Estimated by a model fitted to DFT

β-gallium oxide, He_i diffusion, charge state 0
functional: ML-HSE06 hybrid DFT
migration barrier: 0.5 eV